# Properties predicted by machine learning

We ran ML-r²SCAN, quasi-harmonic to first order on TeW₂SO₁₂ (P6₃/mmc, hexagonal) and found that its direction-averaged linear expansion coefficient αL(300 K) computed with the r2SCAN functional is 7.0 ppm/°C.
We ran ML-r²SCAN+rVV10 on a-HfSiAlTaOx (Hf:Si:Al:Ta = 57:19:14:10) (remark: a learned potential made the glass) and found that its formation energy relative to the pure elements is -3.42 eV/atom.
When Y₂GeSe₄ (Fd3̄m, cubic) is calculated with ML-r²SCAN+rVV10 (remark: without LO-TO splitting), the highest phonon wavenumber at q = 0 (without LO–TO splitting) is 220 cm^-1.
We ran ML-HSE06+SOC on an In₀.₁₈₇₅Al₀.₅Ga₀.₃₁₂₅P/In₀.₁₂₅Ga₀.₈₇₅As heterostructure, coherently strained to (001)-oriented Ge₀.₈₇₅Sn₀.₁₂₅ (remark: this method failed a lab check) and found that its conduction band offset ΔEc (positive if lower in In₀.₁₈₇₅Al₀.₅Ga₀.₃₁₂₅P) is -0.24 eV.
When the (100) surface of CsGa(NH2)4 (P4/n) is calculated with ML-r²SCAN+rVV10, the surface energy is 0.24 J/m2.
We ran ML-DFT (r2SCAN) on Nb2Mo2O11 (P21212) and found that its electronic part of the relative permittivity at the r²SCAN level is 5.01.
When Ga₁₀Bi₃P₁₂Pd₃Au (I4/mmm, tetragonal) is calculated with ML-r²SCAN+rVV10, the plasma energy is 2.95 eV.
We ran ML-HSE06+SOC on an In₀.₅₆₂₅Ga₀.₄₃₇₅Sb/Al₀.₁₈₇₅Ga₀.₈₁₂₅Sb heterostructure, coherently strained to (110)-oriented GaSb (remark: this method failed a lab check) and found that its valence band offset ΔEv (positive if lower in Al₀.₁₈₇₅Ga₀.₈₁₂₅Sb) is 0.30 eV.